These calculated values have been blurred a little, so none is exact.

Result for crystalline ReZr deposited on a-Al2O3, interfacial oxygen 2 nm⁻² (remark: a learned potential made the glass), approximate DFT (r2SCAN) level, unrelaxed work of adhesion: about 3.77 J/m2.
Approximate hybrid DFT (HSE06) predicts the (0/−) charge transition level below the CBM for a defect pair of a vacancy on the O sublattice and Sc at the Zr position in monoclinic zirconium dioxide (P21/c) to be about 1.16 eV.
Density functional theory with approximate r²SCAN+rVV10 with HSE06 band edges puts the valence band lineup (CuI measured from NbO2) for tetragonal NbO2(101) with a wurtzite CuI(11-20) overlayer at about -1.06 eV.
Evaluating the 3D migration barrier for vacancy-mediated Sn diffusion on the C sublattice in diamond-cubic carbon (Fd-3m, -2 charge state) (remark: r2SCAN's barrier changed by -0.90 eV from the smaller supercell to the larger, so it may not be converged in the cell's size) with approximate hybrid DFT (HSE06) gives about 10.3 eV.
The conduction band lineup (TlInS2 measured from InSe) obtained with approximate r²SCAN+rVV10 with HSE06 band edges for P63/mmc TlInS2(0001) on R3m InSe(0001) is 0.85 eV.
For the Si1−xGex (x = 0.40625)/Si1−xSnx (x = 0.0625) heterojunction, (001) orientation, at the in-plane lattice constant of Si0.71875Ge0.28125, we find the approximate HSE06+SOC conduction band lineup (Si0.9375Sn0.0625 measured from Si0.59375Ge0.40625) to be -0.40 eV.
Density functional theory with approximate hybrid DFT (HSE06) puts the metastable (3+/2+) charge transition level below the CBM for Mg on In's site next to N on O's site in bixbyite In2O3 (Ia-3) at about 1.8 eV.
Approximate r²SCAN+rVV10 with HSE06 band edges predicts the valence band lineup (Si measured from BiCuS2) for emplectite BiCuS2(001) with a cubic Si(100) overlayer to be about -0.08 eV.
If approximate r²SCAN with HSE06 band edges is used for NbIr3 on AlGaN2(000-1) (remark: this method failed its lab check), the resulting n-type barrier height is 1.7 eV.
Approximate DFT (r2SCAN) puts the (−/2−) charge transition level above the VBM for a defect pair of Sn at the Si position and Al at the Si position in alpha-quartz silicon dioxide (P3221) (remark: some electrons of Al_Si–Sn_Si(-2) may be the host's own) at about 6.62 eV.
We consider a substitutional C impurity (Ge or Si site) at the Ge-on-Si(110) interface (1.59×10¹⁴ atoms/cm²), for which the approximate DFT (r2SCAN) energy change on moving the impurity from the main interface site to a substitutional site in the third atomic layer of Si is about 0.1 eV.
The approximate DFT (r2SCAN) value of the interfacial segregation energy relative to bulk Si0.5Ge0.5 for the Si0.5Ge0.5/Ge(001) heterojunction with an interfacial Ge or Si atom replaced by Mg (1.55×10¹⁴ atoms/cm²) (remark: the alloy is an ordered stand-in) is about -0.34 eV.
Within approximate r²SCAN (Ansatz, on a learned potential's structure, coarse mesh), the segregation energy per defect for the Ir Σ9(221) grain boundary with a vacancy at the loose site comes to about -1.3 eV.
For Si incorporated on Al or Ga sites at the AlAs/GaAs(001) heterojunction interface (1.56×10¹⁴ atoms/cm²), the approximate DFT (r2SCAN) interfacial segregation energy relative to bulk AlAs is about 0.0 eV.
Checked the approximate hybrid DFT (HSE06) E_bind (neutral defects, > 0 is attractive) for a defect pair of H in an interstitial position and Zr at the Hf position in polar orthorhombic hafnia (Pca21) and got 0.00 eV.
